Surrogate-model predictions

Sc₂O₂S(0001)/RbErO₂(0001) interface by ML-r2SCAN+rVV10 → W_sep 0.3 J/m^2
PtSn₂(111)/La₂O₂S(0001) interface by ML-r2SCAN+rVV10 (remark: this method failed a lab check: work of separation) → W_sep 0.61 J/m^2
CrB(010)/Sr₃BiN(100) interface by ML-r2SCAN+rVV10 (remark: this method failed a lab check: work of separation) → W_sep 1.65 J/m^2
C2/c Cu6Sn5(001) on P-6m2 ZrTe(10-11) by ML-r2SCAN+rVV10 → W_sep 1.94 J/m^2
Zr(0001) on B2O3(01−11) (trigonal boria structure) by ML-r2SCAN+rVV10 (remark: this method failed a lab check: a work of adhesion's change between two substrates) → W_sep 1.21 J/m^2
Pt₃Ge(101)/ZnSe(110) interface by ML-r2SCAN+rVV10 (remark: this method failed a lab check: work of separation) → W_sep 1.16 J/m^2
Fm-3m LaMg3(110) on Fm-3m HfN(100) by ML-r2SCAN+rVV10 → W_sep 1.79 J/m^2
K(100)/MnIr(112) interface by ML-r2SCAN+rVV10 → W_sep 1.36 J/m^2
R-3m NaLuS2(10-14) on Pnnm FeP2(101) by ML-r2SCAN+rVV10 → W_sep 0.9 J/m^2
TaB₂(101̄1)/Ta₂Ni(110) interface by ML-r2SCAN+rVV10 → W_sep 4.91 J/m^2
BaNiF₆(101̄0)/AgTcO₄(112) interface by ML-r2SCAN+rVV10 → W_sep 0.52 J/m^2
TiAl(001)/HoRh(100) interface by ML-r2SCAN+rVV10 → W_sep 4.72 J/m^2
trigonal SiO₂(101̄0)/CaTiO₃(001) interface by ML-r2SCAN+rVV10 → W_sep 2.97 J/m^2
V₆Si₅(110)/ZrW₂(111) interface by ML-r2SCAN+rVV10 → W_sep 5.3 J/m^2
Ru(0001) on CaCO3(10−14) (calcite structure) by ML-r2SCAN+rVV10 (remark: this method failed a lab check: a work of adhesion's change between two substrates) → W_sep 0.85 J/m^2
Ni₂Si(001)/MgTi₂O₅(001) interface by ML-r2SCAN+rVV10 (remark: this method failed a lab check: work of separation) → W_sep 1.61 J/m^2